A fitted model's guesses (not calculations):

Calculations on Sc2EuTe4(101) surface in Pnma with an ML model of the study of adsorption in HSE06+D4 (starting from r2SCAN's structures) yield a HSE06-D4 adsorption energy of CO of -0.88 eV.